These calculated values have been blurred a little, so none is exact.

The solute energy measured from the principal interface site (substitutional for Ga, third GaAs atomic plane) that approximate HSE06 assigns to Ge in place of Ga or In at the interface of In0.25Ga0.75As on GaAs(001) (1.56×10¹⁴ per cm²) is 0.04 eV.
Here the energy of the Ge-site substitutional defect in the first atomic layer on the Si0.25Ge0.75 side, relative to the primary interface site for the Ge/Si0.25Ge0.75(001) heterojunction with an interfacial Ge or Si atom replaced by B (1.59 x 10^14 cm^-2) (remark: the alloy is an ordered stand-in) is given by approximate HSE06 as about 0.03 eV.
Entry for In0.5Al0.5P on In0.5Ga0.5P(001) with Cl incorporated interstitially at the interface (1.55 x 10^14 cm^-2): approximate HSE06 interstitial site energy in the bulk-like region of In0.5Ga0.5P, referenced to the main interfacial site = about 0.09 eV.
If approximate r²SCAN is used for Ga substituting for Ge or Si at the Si0.75Ge0.25/Si(110) heterointerface (1.19 x 10^14 cm^-2) (remark: the alloy is an ordered stand-in), the resulting relative energy (Ge site in the 2nd atomic layer of Si0.75Ge0.25 vs. main interface site) is about 0.02 eV.
